Machine-learning estimates, not calculations

compound  theory  remark  interfacial work of separation [J/m^2]
valentinite-type Sb₂O₃(100) covered by Mo(110)  estimated r2SCAN+rVV10  this method failed a lab check: a work of adhesion's change between two substrates  0.9
Cu3Au-type PaIr₃(110) on a rhombohedral Ba₃As₂O₈(01-12) substrate  estimated r2SCAN+rVV10  this method failed a lab check: work of separation  1.8
cubic LaPd₃(100) on an orthorhombic Sr₂Nb₂O₇(010) substrate  estimated r2SCAN+rVV10  this method failed a lab check: work of separation  1.2
R-3m Bi(0001) on Fm-3m Pt(110)  estimated r2SCAN+rVV10  -  2.6
hexagonal Ti(10-10) on a cubic BaTe(100) substrate  estimated r2SCAN+rVV10  this method failed a lab check: work of separation  1.2
hexagonal V₂AlC(0001) on an orthorhombic Ag₃PS₄(010) substrate  estimated r2SCAN+rVV10  this method failed a lab check: work of separation  2.9
trigonal Sb₂Te(0001) on a hexagonal LaGa₂(0001) substrate  estimated r2SCAN+rVV10  -  2
hexagonal Dy(10-10) on an AlB2-type YSi₂(11-20) substrate  estimated r2SCAN+rVV10  -  2.3
fcc Rh(100) on a hexagonal Hf₅Ge₃(10-11) substrate  estimated r2SCAN+rVV10  -  5.1
bcc V(110) on a monoclinic Lu₂WO₆(001) substrate  estimated r2SCAN+rVV10  this method failed a lab check: work of separation  3.4
R-3m RbSmS2(10-14) on R-3m KHoS2(10-14)  estimated r2SCAN+rVV10  -  1.1
Cmcm FeAl6(001) on Pm-3m Ni3Ge(110)  estimated r2SCAN+rVV10  -  4.5